A machine-learned model estimated all of the following values to approximate the stated functional; they are not calculations or measurements. Some random noise has been added.

With ML-estimated r2SCAN+rVV10, the relaxed work of separation for the interface between Sn(100) and W-ended W2B(001) (CuAl2 structure) containing 9.7e14 N atoms per square centimetre (remark: this method has passed no lab check, and failed one on pairs that react) is 1.29 J/m².
The interfacial dopant segregation energy obtained with ML-estimated r2SCAN for the Na/Si(110) interface with one Ru atom in an interstitial position (remark: an idealized interface) is -1.4 eV.
The ML-estimated r2SCAN+rVV10 number for the relaxed work of separation of W(110) on S-ended 211 MAX-type Ti2SC(0001) with 13.6 atoms of Ti per square nanometre where the two meet (remark: this method has passed no lab check, and failed one on pairs that react) is 4.2 J/m2.
In this work, the dopant segregation energy (best interface site relative to the semiconductor interior, negative if the interface is preferred) for the Au_i defect at the buried interface of Sn-covered Si(111) (remark: an idealized interface) at the ML-estimated r2SCAN level is -2.7 eV.
Note that the ML-estimated r2SCAN segregation energy (best interface site versus semiconductor bulk, negative values favour pile-up) for an extra Fe atom between lattice sites sitting between the Nb film and the Ge(001) surface (remark: an idealized interface) is about -2.4 eV.
If you need the dopant segregation energy for an extra Zr atom between lattice sites located at the Si(110)/Lu (hcp) boundary (remark: an idealized interface), ML-estimated r2SCAN gives about -2.28 eV.
For reference, the ML-estimated r2SCAN relaxed work of adhesion for Al(001) in contact with Al2O3(0001) (corundum structure) across an interface containing F impurities at 2.0e14 cm⁻² (remark: not checked against measurements) is 1.04 J/m².
The ML-estimated HSE06 prediction for the sequential binding energy (energy with which the preformed neutral cluster holds one further neutral interstitial) of an extra B atom between lattice sites added to the dopant-decorated vacancy BV in Ge (Fd-3m) is about 5.55 eV.
Note that the ML-estimated r2SCAN interfacial segregation energy (energy at the preferred interface site, taking the semiconductor interior as zero) for Ga on the Si sublattice at the interface between YRh2 and Si(001) (remark: an idealized interface) is -1.3 eV.
Method: ML-estimated HSE06; property: neutral-state binding energy; structure: the first-neighbour pair formed by the Se vacancy and Mo on the W sublattice in monolayer WSe2; value: 0.6 eV.
Entry for a single As atom replacing O with one As atom in place of a host O atom as its nearest neighbour in SiO2 (P3221): ML-estimated HSE06 neutral-state binding energy = 1.03 eV.
The ML-estimated HSE06 neutral-pair binding energy for the nearest-neighbour configuration of Fe on a host lattice site and the Fe-on-Ge substitution in Ge is 1.4 eV.
The ML-estimated r2SCAN number for the interface segregation energy (lowest-energy interface site minus semiconductor bulk site) of S occupying one Ge site at the interface between amorphous Lu0.8Nb0.2O1.7 and Ge(001) (remark: an idealized interface; a learned potential made the glass) is -0.6 eV.
According to ML-estimated r2SCAN, the segregation energy (minimum dopant energy over interface sites minus its energy within the semiconductor) for O at an interstitial site at the Ge(001) face beneath a layer of amorphous TiZrO4 (remark: an idealized interface; a learned potential made the glass) equals -0.5 eV.
When Bi on the Zn sublattice and an extra Ta atom between lattice sites on neighbouring sites in crystalline InGaZnO4, with Ga and Zn ordered in rows is treated with ML-estimated HSE06, the pair binding energy (energy of the isolated neutral defects minus that of the neutral pair) is -0.16 eV.
System: one Sb atom in place of a host Ge atom in the first coordination shell of the B interstitial in Ge (Fd-3m) (remark: all defects neutral); functional: ML-estimated HSE06; pair binding energy: 0.6 eV.
When Si on the O sublattice and the Ag_i defect on neighbouring sites in InGaZnO4 (P2/m) is treated with ML-estimated HSE06, the binding energy (cost of moving the two defects far apart, all species neutral) is about 2.4 eV.
